Estimated by a model fitted to DFT

Calculations on the La$_2$BiO$_2$(103)/body-centered cubic W(100) interface with ML-r²SCAN+rVV10 yield a work of separation W$_{sep}$ of 2.22 J/m².